compound	space group	functional	Fermi-surface rms average of vF [×10⁵ m/s]
Ba-Ag-In compound Ba₈AgIn₂	C2/m, No. 12	ML-r2SCAN	2.14
Ca-Au-Al compound CaAu₆Al₄	P-6m2, No. 187	ML-r2SCAN	7.9
Co-Cu compound Co₅Cu₄	I4/mmm, No. 139	ML-r2SCAN	5.44
SrMg16Al12	I-43m	ML-r2SCAN	6.03
strontium scandium barium oxide (Sr₃ScBa₂O₉)	P-3m1, No. 164	ML-r2SCAN	1.31
hafnium zirconium carbide (HfZr₆C₆)	C2/m, No. 12	ML-r2SCAN	4.97
scandium bismuth iridium oxide (ScBi₂IrO₈)	Cmmm, No. 65	ML-r2SCAN	2.82
Sc-Pt-Bi compound Sc₆PtBi₂	P-62m, No. 189	ML-r2SCAN	2.43
Y-Ag-In compound YAgIn₂	Cmcm, No. 63	ML-r2SCAN	5.69
Ca2PdSn2	C2/m	ML-r2SCAN	5.28
Ca-Ag-Fe compound CaAg₅Fe₂	Immm, No. 71	ML-r2SCAN	5.13
terbium magnesium scandium hydride (Tb₂MgSc₂H₈)	Immm, No. 71	ML-r2SCAN	4.22
MgZnGa2	Cmcm	ML-r2SCAN	10.6
Ca-Ti-Al-Ga compound Ca₂TiAl₃Ga₂	C222₁, No. 20	ML-r2SCAN	3.91
TiSm4Nb3	Pmmm	ML-r2SCAN	2.70
Ca-Pt-Ag compound Ca₂PtAg₆	C2/m, No. 12	ML-r2SCAN	7.75
Sr-Sc-Al compound SrSc₂Al₂	Cmcm, No. 63	ML-r2SCAN	3.19
Hf8In4CN3	P-3m1	ML-r2SCAN	4.84
Sr-Rh-Pd-Zn compound Sr₂RhPdZn₆	Fm-3m, No. 225	ML-r2SCAN	6.37
Ti₈In₄CN₃	P-3m1, No. 164	ML-r2SCAN	2.92
Ta-Ti-Fe compound Ta₄Ti₂Fe₇	R-3m, No. 166	ML-r2SCAN	2.12
Y-Au-In compound YAu₂In	Fm-3m, No. 225	ML-r2SCAN	9.5
Mg5NiAg4	P4/mmm	ML-r2SCAN	10.2
Ca-Cu-Zn compound Ca₂Cu₂Zn	Immm, No. 71	ML-r2SCAN	6.61